Surrogate-model predictions

With estimated r2SCAN+rVV10, we obtain for Ga(100) [Cmce] covered by PtSe2(0001) [P-3m1] an ideal work of separation of 0.6 J m⁻². Calculations on P6/mmm HfB2(0001) on Pm-3m VTc(111) with estimated r2SCAN+rVV10 yield an ideal work of separation of 4.9 J m⁻². With estimated r2SCAN+rVV10, we obtain for Fe4N(100) [Pm-3m] covered by Pd(111) [Fm-3m] an ideal work of separation of 4.9 J m⁻². With estimated r2SCAN+rVV10, we obtain for Pna21 ZnSiN2(010) on P-3m1 Rb2PtC2(10-10) an ideal work of separation of 0.7 J m⁻². Calculations on CsAu(100) [Pm-3m] covered by LiRhO2(10-14) [R-3m] with estimated r2SCAN+rVV10 yield an ideal work of separation of 0.8 J m⁻². With estimated r2SCAN+rVV10, we obtain for Mo5Si3(101) [I4/mcm] covered by Ta5Si3(101) [I4/mcm] an ideal work of separation of 6 J m⁻². Calculations on C2/m CoGe(001) on Fm-3m CdF2(111) with estimated r2SCAN+rVV10 (remark: this method failed a lab check: work of separation) yield an ideal work of separation of 1.1 J m⁻². Calculations on RbTbS2(10-14) [R-3m] covered by ThNi2(10-10) [P6/mmm] with estimated r2SCAN+rVV10 (remark: this method failed a lab check: work of separation) yield an ideal work of separation of 1.6 J m⁻². With estimated r2SCAN+rVV10, we obtain for WO3(001) [P4/nmm] covered by Nb3Ge(110) [Pm-3n] (remark: this method failed a lab check: work of separation) an ideal work of separation of 2.5 J m⁻². Calculations on Ag2SeO4(001) [Fddd] covered by ScAl3(111) [Pm-3m] with estimated r2SCAN+rVV10 (remark: this method failed a lab check: work of separation) yield an ideal work of separation of 5.1 J m⁻². Calculations on Na(110)/ZnTiO3(10−14) with estimated r2SCAN+rVV10 (remark: this method failed a lab check: a work of adhesion's change between two substrates) yield an ideal work of separation of 1.1 J m⁻². With estimated r2SCAN+rVV10, we obtain for Zr3Te(100) [I-4] covered by TaIr3(100) [Pm-3m] an ideal work of separation of 4.5 J m⁻². With estimated r2SCAN+rVV10, we obtain for UO3(110) [Pm-3m] covered by RbF(100) [Fm-3m] an ideal work of separation of 0.6 J m⁻². Calculations on Lu2O3(100) [Ia-3] covered by Zr9S2(001) [I41/amd] with estimated r2SCAN+rVV10 (remark: this method failed a lab check: work of separation) yield an ideal work of separation of 2.3 J m⁻². With estimated r2SCAN+rVV10, we obtain for InN(10-10) [P63mc] covered by LaPt2(100) [Fd-3m] (remark: this method failed a lab check: work of separation) an ideal work of separation of 2.9 J m⁻². Calculations on TiRu(110) [Pm-3m] covered by TiW(100) [Fd-3m] [bcc (100)] with estimated r2SCAN+rVV10 yield an ideal work of separation of 4.4 J m⁻². Calculations on Ag(100) [Fm-3m] covered by PtSn(10-10) [P63/mmc] with estimated r2SCAN+rVV10 yield an ideal work of separation of 1.6 J m⁻². Calculations on Al(111)/α-cristobalite-structured SiO2(101) with estimated r2SCAN+rVV10 (remark: this method failed a lab check: a work of adhesion's change between two substrates) yield an ideal work of separation of 0.3 J m⁻². Calculations on GeSe(100) [Pnma] covered by HoHg(111) [Pm-3m] with estimated r2SCAN+rVV10 (remark: this method failed a lab check: work of separation) yield an ideal work of separation of 2.1 J m⁻². Calculations on Fm-3m NiSi2(111) on I41/amd YSi2(001) with estimated r2SCAN+rVV10 yield an ideal work of separation of 1.6 J m⁻². With estimated r2SCAN+rVV10, we obtain for Ca3WO6(010) [P21/c] covered by Pd3B(001) [Pnma] (remark: this method failed a lab check: work of separation) an ideal work of separation of 1.8 J m⁻². Calculations on I-42m Cu2CdGeTe4(001) on Fm-3m BaO(100) with estimated r2SCAN+rVV10 yield an ideal work of separation of 0.5 J m⁻². With estimated r2SCAN+rVV10, we obtain for P4/mmm CoPt(100) on P63/mmc Mo2GaC(10-10) an ideal work of separation of 3.2 J m⁻². With estimated r2SCAN+rVV10, we obtain for PtSn(10-11) [P63/mmc] covered by ScAl3(110) [Pm-3m] an ideal work of separation of 3 J m⁻². Calculations on PtTe(0001) [R-3m] covered by ZrB2(10-11) [P6/mmm] with estimated r2SCAN+rVV10 yield an ideal work of separation of 1.3 J m⁻². With estimated r2SCAN+rVV10, we obtain for Bi2Te2Se(0001) [R-3m] covered by Hf(0001) [P63/mmc] (remark: this method failed a lab check: work of separation) an ideal work of separation of 2 J m⁻². With estimated r2SCAN+rVV10, we obtain for Mg(10-11) [P63/mmc] covered by ZrTe(11-20) [P-6m2] an ideal work of separation of 1.2 J m⁻². Calculations on Fd-3m ScNi2(111) on P21/c MoO2(100) with estimated r2SCAN+rVV10 yield an ideal work of separation of 3 J m⁻². Calculations on GaP(111)B [F-43m] covered by AgScSe2(10-10) [P-3m1] with estimated r2SCAN+rVV10 yield an ideal work of separation of 1 J m⁻². Calculations on ZnCl2(010) [Pna21] covered by TaB2(10-12) [P6/mmm] with estimated r2SCAN+rVV10 (remark: this method failed a lab check: work of separation) yield an ideal work of separation of 1.7 J m⁻². With estimated r2SCAN+rVV10, we obtain for Cmcm NiB(010) on Pm-3m NdZn(100) an ideal work of separation of 2.8 J m⁻². With estimated r2SCAN+rVV10, we obtain for AgCu2PS4(010) [Pmn21] covered by ScSi(001) [Cmcm] (remark: this method failed a lab check: work of separation) an ideal work of separation of 1.3 J m⁻².